Formula; Symmetry; System; Theory; Remark; (0/−1) charge transition level above the VBM [eV]
BaPdTeO6; P312; oxygen-site nitrogen; ML-r2SCAN with HSE06 band edges; further charges may be stable; 2.70
NaPbB5O9; P21/c; oxygen-site carbon; ML-DD-RSH-CAM; further charges may be stable; 3.61